Estimates for ideal, clean interfaces

Crystal & Method & Remark & W_sep [J/m^2] \\
\hline
WSe2 (0001)/In6WO12 (0001) interface & ML-r²SCAN+rVV10 & - & 0.39 \\
Fm-3m Na2Te(111) on Pbcn CaNb2O6(100) & ML-r²SCAN+rVV10 & - & 1.14 \\
InNbO4 (110)/K3AuO (110) interface & ML-r²SCAN+rVV10 & - & 0.91 \\
t-ZrO2 (100)/Cs2ZrCl6 (100) interface & ML-r²SCAN+rVV10 & - & 0.31 \\
Hf2Si (101)/Mo2GaC (0001) interface & ML-r²SCAN+rVV10 & - & 4.61 \\
Fm-3m LaSb(100) on Pm-3m YZn(110) & ML-r²SCAN+rVV10 & - & 1.44 \\
ErMg (110)/B6P (10-11) interface & ML-r²SCAN+rVV10 & this method failed a lab check: work of separation & 3.83 \\
Ta3N5 (110)/Cu2ZnSnS4 (100) interface & ML-r²SCAN+rVV10 & - & 0.86 \\
Au (100)/Ba2CaWO6 (110) interface & ML-r²SCAN+rVV10 & this method failed a lab check: work of separation & 1.03 \\
Pnma Ni2Si(100) on Pca21 HfO2(100) & ML-r²SCAN+rVV10 & this method failed a lab check: work of separation & 1.71 \\
IrGe4 (0001)/SrCaSn (100) interface & ML-r²SCAN+rVV10 & this method failed a lab check: work of separation & 1.66 \\
HfMo2 (111)/Ti2AlC (0001) interface & ML-r²SCAN+rVV10 & - & 5.47 \\
TaB2 (10-11)/Dy (10-11) interface & ML-r²SCAN+rVV10 & - & 3.22 \\
CoSn (0001)/cubic BN (111)B interface & ML-r²SCAN+rVV10 & this method failed a lab check: work of separation & 3.28 \\
Cu3TaSe4 (110)/Rb2PbCl6 (110) interface & ML-r²SCAN+rVV10 & - & 0.3 \\
P4/mmm FePt(100) on P21/c NdCuS2(001) & ML-r²SCAN+rVV10 & this method failed a lab check: work of separation & 2.04 \\
Cmcm YGe3(010) on P-6m2 WC(10-10) & ML-r²SCAN+rVV10 & - & 3.45 \\
Pm-3m NbO(100) on Fm-3m NdS(100) & ML-r²SCAN+rVV10 & - & 2.29 \\
Au (110)/RuAl (111) interface & ML-r²SCAN+rVV10 & - & 3.37 \\
P6/mmm ThIr5(0001) on F-43m CdTe(111)A & ML-r²SCAN+rVV10 & this method failed a lab check: work of separation & 2.16 \\
ZrN (110) (rock salt type)/Zn (0001) interface & ML-r²SCAN+rVV10 & this method has passed no lab check, and failed one on pairs that react & 2.23 \\
Cr3C2 (100)/CuS2 (100) interface & ML-r²SCAN+rVV10 & - & 3.65 \\
InBi (102)/ScAl3N4 (010) [wurtzite (11-20)] interface & ML-r²SCAN+rVV10 & this method failed a lab check: work of separation & 0.84 \\
Pt2Si (112)/Pd2Si (10-10) interface & ML-r²SCAN+rVV10 & - & 2.99 \\